ML-r2SCAN meta-GGA predicts that ScRhRu in Imma has an avg. Im ε_inter for λ from 800 to 2500 nm of 56.5.

ML-r2SCAN meta-GGA predicts that Er4AlGe in I422 has an avg. Im ε_inter for λ from 800 to 2500 nm of 33.0.

ML-r2SCAN meta-GGA predicts that Mg20Sc24Cu3Au in Cmmm has an avg. Im ε_inter for λ from 800 to 2500 nm of 39.3.

ML-r2SCAN meta-GGA predicts that CoAu5Zn4 in P4/mmm has an avg. Im ε_inter for λ from 800 to 2500 nm of 37.7.

ML-r2SCAN meta-GGA predicts that Ta2ZrSi2 in P4/mbm has an avg. Im ε_inter for λ from 800 to 2500 nm of 41.4.

ML-r2SCAN meta-GGA gives TaNb2VGa12 in Pm an avg. Im ε_inter for λ from 800 to 2500 nm of 27.8.

ML-r2SCAN meta-GGA gives LaCu2Al3 in P6/mmm an avg. Im ε_inter for λ from 800 to 2500 nm of 27.4.

ML-r2SCAN meta-GGA gives MgAl42Zn7Ga6Sb8 in I4/mmm an avg. Im ε_inter for λ from 800 to 2500 nm of 88.4.

ML-r2SCAN meta-GGA gives In9Pd2Ce in P4/mmm an avg. Im ε_inter for λ from 800 to 2500 nm of 58.7.

ML-r2SCAN meta-GGA gives Mn3Ni2Si2 in Immm an avg. Im ε_inter for λ from 800 to 2500 nm of 34.8.

ML-r2SCAN meta-GGA gives MgPd4Ag8 in I4/mmm an avg. Im ε_inter for λ from 800 to 2500 nm of 21.7.

ML-r2SCAN meta-GGA predicts that Pt5NbSi in P4/mmm has an avg. Im ε_inter for λ from 800 to 2500 nm of 28.4.

ML-r2SCAN meta-GGA gives AgLaCuRh in F-43m an avg. Im ε_inter for λ from 800 to 2500 nm of 33.8.

ML-r2SCAN meta-GGA predicts that ScPd2Ge2 in P4/mmm has an avg. Im ε_inter for λ from 800 to 2500 nm of 30.2.

ML-r2SCAN meta-GGA predicts that TaScPtAu in Pm has an avg. Im ε_inter for λ from 800 to 2500 nm of 34.1.

ML-r2SCAN meta-GGA predicts that Ba2InGa3Pd9Au2 in C2/m has an avg. Im ε_inter for λ from 800 to 2500 nm of 34.3.